ML-DFT-HSE06 predicts that Ga3Bi2RbO6 (C2/m) has an estimated energy gap of 0.00 eV.
ML-G0W0 with spin-orbit coupling gives AgInGe2O6 (R-3) an estimated energy gap of 3.07 eV.
ML-DFT-HSE06 gives SnAuPt4CoCa (Pmmn) an estimated energy gap of 0.00 eV.
ML-DFT-HSE06 gives Co2ZnSe4 (Fd-3m) an estimated energy gap of 1.21 eV.
ML-DFT-HSE06 gives CsKNa2I4 (P2/m) an estimated energy gap of 4.69 eV.
ML-DD-RSH-CAM with spin-orbit coupling gives AlBiTeF4 (I-4) an estimated energy gap of 2.77 eV.
ML-DFT-HSE06 gives SnGd2O5 (C2/c) an estimated energy gap of 4.62 eV.
ML-DFT-HSE06 predicts that Co5Ca3F22 (P-421m) has an estimated energy gap of 2.68 eV.
ML-DFT-HSE06 gives lithium persulfide (Li2S2) (P42/mnm) an estimated energy gap of 2.84 eV.
ML-DFT-HSE06 gives C4H2Cl5As6Rb (Pc) an estimated energy gap of 2.93 eV.
ML-DFT-HSE06 gives Sc4CdO7 (C2/c) an estimated energy gap of 4.99 eV.
ML-DFT-HSE06 predicts that Cu5AlO4 (P-1) has an estimated energy gap of 1.52 eV.
ML-DFT-HSE06 predicts that Ta2InF11 (Ibam) has an estimated energy gap of 4.16 eV.
ML-DFT-HSE06 gives Mn2Sc3Si3 (Cmcm) an estimated energy gap of 0.00 eV.
ML-DFT-HSE06 gives Rb2K4MgSc4HfO12 (Pmma) an estimated energy gap of 5.00 eV.
ML-HSE06 with spin-orbit coupling predicts that HfGa2ZnS6 (C2/m) has an estimated energy gap of 2.12 eV.